Properties predicted by machine learning for possibly hypothetical materials:

We ran ML-r2SCAN on VPd3 on Si(001), with segregated Se and found that its energy per unit interface area is -0.57 J/m².
When Ba3Sr6Ti2Ge2Ir11 (P4/mmm, no. 123) is calculated with ML-PBEsol, the shear modulus of elasticity is 31.3 GPa.
We ran ML-r2SCAN on V2FePd3Pt6 (P-421m) and found that its shear modulus of elasticity is 98 GPa.
We ran ML-r2SCAN on a PtSc gate electrode on a-SiO2 (remark: a learned potential made the glass) and found that its ideal work of separation with unrelaxed surfaces is 1.96 J/m².
We ran ML-r2SCAN on Ti alloyed with La (T = 650 K) and found that its ΔG_seg (bulk → GB) is -0.43 eV.
When H at an interstitial site in Pd5Sr6O15 (C2, no. 5) is calculated with ML-DD-RSH-CAM (remark: further charges may be stable), the trap level E_t − E_v (0/+1) is 2.09 eV.
We ran ML-r2SCAN with HSE06 band edges on a Cl-on-S substitution in K2ZnSbS4H (P-1, no. 2) (remark: further charges may be stable) and found that its trap level E_t − E_v (-1/0) is 2.27 eV.
We ran ML-r2SCAN on FeAl2Ti3Si3 (P-3m1, no. 164) and found that its ħω_p (r²SCAN) is 2.21 eV.